Estimated by a model fitted to DFT

When the Pt(111)/Ni$_{2}$B(112) interface is calculated with estimated r²SCAN+rVV10 (remark: this method has passed no lab check, and failed one on pairs that react), the ideal work of separation is 4.08 J/m².
When a P-421c Pd4S(110)/R-3m RbLaS2(0001) junction is calculated with estimated r²SCAN+rVV10 (remark: this method failed a lab check: work of separation), the ideal work of separation is 0.47 J/m².
We ran estimated r²SCAN+rVV10 on Ag$_{2}$O$_{3}$(010) on HfS$_{2}$(0001) and found that its ideal work of separation is 0.96 J/m².
We ran estimated r²SCAN+rVV10 on Pm-3n V3Sn(100) on Pnma TiSi(210) and found that its ideal work of separation is 3.55 J/m².
When the Li(110)/ε-TaN-structured TaN(11$\bar{2}$0) interface is calculated with estimated r²SCAN+rVV10 (remark: this method has passed no lab check, and failed one on pairs that react), the ideal work of separation is 2.15 J/m².
We ran estimated r²SCAN+rVV10 on SrCO$_{3}$(100) on Ca$_{3}$VN$_{3}$(010) and found that its ideal work of separation is 0.97 J/m².
When Mg$_{4}$Nb$_{2}$O$_{9}$(0001) on MgTe(10$\bar{1}$0) is calculated with estimated r²SCAN+rVV10, the ideal work of separation is 0.83 J/m².
When AlSb(110) on Mg$_{2}$Ge(110) is calculated with estimated r²SCAN+rVV10, the ideal work of separation is 1.57 J/m².
When Fm-3m Cu(111) on Cmce Ba5Sb4(100) is calculated with estimated r²SCAN+rVV10 (remark: this method failed a lab check: work of separation), the ideal work of separation is 1.65 J/m².
We ran estimated r²SCAN+rVV10 on BaS$_{3}$(100) on TlBiS$_{2}$(0001) and found that its ideal work of separation is 0.46 J/m².
When K(110) on InTaO4(−111) (wolframite structure) is calculated with estimated r²SCAN+rVV10 (remark: this method failed a lab check: a work of adhesion's change between two substrates), the ideal work of separation is 0.99 J/m².
When Tl(0001) on Ca$_{2}$Ge(001) is calculated with estimated r²SCAN+rVV10 (remark: this method failed a lab check: work of separation), the ideal work of separation is 0.95 J/m².
We ran estimated r²SCAN+rVV10 on Mo(111) on NiGe(101) and found that its ideal work of separation is 3.85 J/m².
We ran estimated r²SCAN+rVV10 on P-3m1 BaMg2Bi2(10-11) on F-43m ZnSe(110) and found that its ideal work of separation is 0.48 J/m².
When monoclinic MoO$_{2}$(010) on Be(0001) is calculated with estimated r²SCAN+rVV10, the ideal work of separation is 3.15 J/m².
When LaOF(001) on MgGeP$_{2}$(001) is calculated with estimated r²SCAN+rVV10, the ideal work of separation is 1.59 J/m².
We ran estimated r²SCAN+rVV10 on Na$_{2}$PtO$_{2}$(001) on orthorhombic BaTiO$_{3}$(010) and found that its ideal work of separation is 0.7 J/m².
When Co$_{2}$Si(001) on CoGe$_{2}$(111) is calculated with estimated r²SCAN+rVV10, the ideal work of separation is 3.2 J/m².
We ran estimated r²SCAN+rVV10 on TiTc(110) on Mo$_{3}$Ga(110) and found that its ideal work of separation is 4.89 J/m².
We ran estimated r²SCAN+rVV10 on P42/mnm V8N(100) on I4/mmm NbPd3(001) and found that its ideal work of separation is 5.18 J/m².
When KLuS$_{2}$(0001) on La$_{2}$Pd$_{2}$O$_{5}$(100) is calculated with estimated r²SCAN+rVV10, the ideal work of separation is 0.69 J/m².
When NbIr(100) on Ac(111) is calculated with estimated r²SCAN+rVV10, the ideal work of separation is 3.69 J/m².
When PdCoO$_{2}$(01$\bar{1}$2) on SrGeTeO$_{6}$(11$\bar{2}$0) is calculated with estimated r²SCAN+rVV10 (remark: this method failed a lab check: work of separation), the ideal work of separation is 1.39 J/m².
We ran estimated r²SCAN+rVV10 on CuGaS$_{2}$(103) on SnO$_{2}$(100) and found that its ideal work of separation is 0.63 J/m².